TiIr2Mg (Fm-3m)
functional: ML-r²SCAN
interband ε2 (1.25 eV): 43

C₆H₄Br₂N₂O (C2/c)
functional: ML-r2SCAN+SOC
r2SCAN gap with the coupling: 3.2 eV

MgHgO₂ (Cm)
functional: ML-r²SCAN
isochoric specific heat at 298 K: 0.31 J/(g K)

Cs₄PdPtI₄Br₄ (P4/mmm)
functional: ML-r2SCAN+rVV10
estimated least direct gap: 1.1 eV

Ba₃CaAcO₆ (P1̄)
functional: ML-r2SCAN+SOC
conduction spin splitting: 0 meV

LaPt₃Al₆ (P2₁/m)
functional: ML-r²SCAN
resistivity times mean free path: 20 ×10⁻¹⁶ Ω m²

BaCd₂InSn (P4/nmm)
functional: ML-r²SCAN
states at the Fermi level: 0.29 per eV per atom

Cr3Ir (Pmmn)
functional: ML-r²SCAN
vibrational free energy (1000 K): -344 meV/atom

Sr₂AuSi (Amm2)
functional: ML-r²SCAN
longitudinal sound speed: 3.5 km/s

Zn₃Al₂S₆ (R3)
functional: ML-r2SCAN+rVV10
zero point energy: 46 meV/atom

Li₂In₂PbO₆ (Aem2)
functional: ML-r²SCAN
transverse sound speed: 2.7 km/s

Zn₂NiGa (I4/mmm)
functional: ML-r2SCAN+rVV10
largest atomic moment: 0.27 μB

CaGa₂AlON₃ (P6₃mc)
functional: ML-r²SCAN
cohesive energy: 5.0 eV/atom

LaZn₁₃In₃Cu₄ (C2)
functional: ML-r²SCAN
interband ε2 (5 eV): 4.1

Pbam Bi2Al4O9(100) on I-42d AgAlTe2(110)
functional: ML-r2SCAN+rVV10
shortest distance across: 1.7 Å

CoInCrO₄ (Imma)
functional: ML-r2SCAN+U shifted to the HSE06 gap
estimated onset above band gap: 0.58 eV